Surrogate-model predictions:

[ML-r2SCAN] monoclinic MnIr4 (P2/m, monoclinic): interband ε2 (1 eV) = 71
[ML-r2SCAN] orthorhombic Sr5Cu15Si6Au4 (Pmmm, orthorhombic): permittivity at 633 nm (ε2) = 13.2
[ML-HSE06] monoclinic NaLaSn3Ge2Se7 (Cm, monoclinic): estimated least direct gap = 1.01 eV
[ML-r2SCAN] trigonal MgInAlF6 (P312, trigonal): bulk over shear modulus = 2.81
[ML-r2SCAN] tetragonal Pd2ZnAl (P4/mmm, tetragonal): reflectance (450 nm) = 34.6 %
[ML-r2SCAN] orthorhombic YAu3 (Pnma, orthorhombic): permittivity at 633 nm (ε1) = -6.7
[ML-r2SCAN+rVV10] AgSn3Se4 (Cmmm): interband ε2 (5 eV) = 5.35
[ML-r2SCAN] orthorhombic Al4Zn8Co9Cu3 (Cmc21, orthorhombic): lowest plasma frequency = 2.65 eV
[ML-r2SCAN] tetragonal Y2Co2Sn (P4/mbm, tetragonal): resistivity times mean free path along best axis = 18.5 ×10⁻¹⁶ Ω m²
[ML-r2SCAN+U] monoclinic K2CrI4 (C2/m, monoclinic): distance to the next valence band of its spin = 0.520 eV
[ML-r2SCAN] monoclinic Pd2NiCu8 (Cm, monoclinic): colour CIELAB (L*) = 83.6
[ML-r2SCAN] orthorhombic Hf3RuRh2 (Cmmm, orthorhombic): interband ε2 (1.5 eV) = 14.0